| Compound | Space group | Functional | Incompressibility [GPa] |
|---|---|---|---|
| Ba$_{3}$B$_{2}$Te$_{6}$ | #15 | ML-r2SCAN+rVV10 | 26.3 |
| LiPd$_{2}$Ag$_{3}$ | #123 | ML-r²SCAN | 105 |
| CoTi$_{4}$(PO$_{4}$)$_{6}$ | #4 | ML-r2SCAN+U | 100 |
| Sc$_{12}$Ta$_{3}$Mo$_{4}$N$_{17}$ | #79 | ML-r²SCAN | 252 |
| Ca2IrAuC | P4/mmm | ML-r²SCAN | 89 |
| Er2HfVN5 | Cmc21 | ML-r²SCAN | 175 |
| Ca$_{3}$Sc$_{2}$Hf$_{2}$SiO$_{12}$ | #122 | ML-r²SCAN | 146 |
| WMn$_{3}$Ni$_{12}$ | #229 | ML-r²SCAN | 207 |
| Mn$_{4}$Ni$_{3}$Sb$_{4}$ | #215 | ML-r²SCAN | 98 |
| ScAu4Zn6 | P-6m2 | ML-r²SCAN | 111 |
| Ni12Au11Ga | P-3m1 | ML-r²SCAN | 169 |
| W$_{3}$Sb$_{2}$O$_{12}$ | #164 | ML-r²SCAN | 23.3 |